This document contains no calculations or measurements, only machine-learned estimates of what each named method would give. Some random noise has been added.

Density functional theory with estimated r2SCAN puts the work of adhesion (energy per area to part the interface into relaxed surfaces, leaving the impurity where the energy is lower) for an interface holding 5.0e14 Cl atoms per square centimetre between Ir (111) and YTaO₄ (010) (remark: not checked against measurements) at about 0.2 J/m^2.
With exchange and correlation described by estimated r2SCAN+rVV10, the relaxed work of separation (cost per unit area of detaching the film, with the impurity on the more favourable face) for YF₃ (111) coated with Au (001), with S impurities at 9.2e14 cm⁻² at the boundary (remark: this method failed a lab check: a work of adhesion's change between two substrates) is about 0.4 J/m^2.
Applied to an interface holding C at 9.0 atoms per nm² between Y (0001) and Ta-terminated Ta₂B (001) (remark: this method has passed no lab check, and failed one on pairs that react), estimated r2SCAN+rVV10 gives the relaxed work of separation as about 4.4 J/m^2.
The estimated r2SCAN+rVV10 value of the work of adhesion (energy per area to part the interface into relaxed surfaces, leaving the impurity where the energy is lower) for NiAl (110) on TaB (111) with 9.0 atoms/nm² of O trapped beneath the film (remark: this method has passed no lab check, and failed one on pairs that react) is 1.78 J/m^2.
Next is Ni (111) in contact with IrO₂ (110) across an interface containing a sheet density of 5.0e14 B atoms per cm² (remark: this method has passed no lab check, and failed one on pairs that react), where estimated r2SCAN+rVV10 puts the relaxed work of separation (cost per unit area of detaching the film, with the impurity on the more favourable face) at 2.70 J/m^2.
The value we adopt for the estimated r2SCAN relaxed separation energy per unit area of SrSnO₃ (001) coated with Pd (111), with an amount of Zr equivalent to 1/4 ML at the boundary (remark: not checked against measurements) is about 2.2 J/m^2.
Using estimated r2SCAN, we find that the interfacial work of separation for the Au (001)/RuSi (110) junction incorporating 9.8 atoms of S per square nanometre (remark: not checked against measurements) is 0.1 J/m^2.
Question: For the Pd (111)/TiN (001) boundary decorated with F impurities at 9.0e14 cm⁻² (remark: not checked against measurements), what is the work of separation in estimated r2SCAN? Answer: 0.3 J/m^2.
The estimated r2SCAN+rVV10 relaxed adhesion energy (work per area to split the interface, minimized over which surface keeps the impurity) for CaF₂ (110) coated with RuAl (110), with an amount of C equivalent to 0.67 ML at the boundary (remark: this method failed a lab check: a work of adhesion's change between two substrates) is 0.6 J/m^2.
Turning to the Sb (0001)-on-Mo-terminated SrMoO₃ (001) interface carrying F impurities at 6.4e14 cm⁻² (remark: this method has passed no lab check, and failed one on pairs that react), the estimated r2SCAN+rVV10 relaxed work of adhesion amounts to about 0.3 J/m^2.
The relaxed work of separation obtained with estimated r2SCAN+rVV10 for the Pd (001)-on-MoO₂ (-101) interface carrying a sheet density of 7.4e14 S atoms per cm² (remark: this method has passed no lab check, and failed one on pairs that react) is 0.3 J/m^2.
